# Properties predicted by machine learning (not simulated directly)

We ran ML-r2SCAN meta-GGA on a neutral vacant iron site in FeOF (space group Pmn2_1, #31) (Fe-rich chemical potentials) and found that its formation energy is 7.06 eV. We ran ML-r2SCAN meta-GGA on a neutral vacant oxygen site in Bi25RuO40 (space group R3, #146) (O-rich chemical potentials) and found that its formation energy is 2.22 eV. We ran ML-r2SCAN+rVV10 on a pair of Fr_Zr and Zr_Fr antisite defects in Fr2ZrSe3 (space group Cmcm, #63) (charge: 0) and found that its E_f (close antisite pair) is 3.13 eV. When Mg14ZnMnO16 (space group P4/mmm, #123) (calculated at 300 K) is calculated with ML-r2SCAN+U, the monoisotopic lattice thermal conductivity is 26.3 W/m-K. We ran ML-r2SCAN+rVV10 on tetragonal SrO2 (001) with a tetragonal Ni3P (110) overlayer (remark: this method failed a lab check) and found that its work per unit area to separate the interface into two free surfaces is 1.24 J/m2. When Fe4Te6O25 (space group Cmcm, #63) is calculated with ML-r2SCAN+U, the shear modulus G is 69 GPa. When Hg2CdF6 (space group Cmce) (at 300 K) is calculated with ML-r2SCAN meta-GGA, the monoisotopic lattice thermal conductivity is 1.78 W/m-K. When Nb(110) on OsO2(110) (rutile structure) is calculated with ML-r2SCAN+rVV10 (remark: this method failed a lab check), the reversible work per unit area to separate the interface into two free surfaces is 4.70 J/m2. We ran ML-r2SCAN meta-GGA on the Cr2S3 (0001) surface (space group R-3c, #167) and found that its IP is 6.13 eV. We ran ML-r2SCAN+rVV10 with HSE06 band edges on the face-centered cubic Al (111)/antifluorite K2S (111) contact (remark: this method failed a lab check) and found that its electron injection barrier is 1.90 eV. When the Sc5Bi4Se (3 1 0) surface (space group I4/m, #87) is calculated with ML-r2SCAN+rVV10, the work function φ is 3.89 eV. We ran ML-r2SCAN meta-GGA on a pair of Zn_Eu and Eu_Zn antisite defects in EuZn2P2 (space group P-3m1, #164) (charge: 0) and found that its E_f (close antisite pair) is 3.25 eV.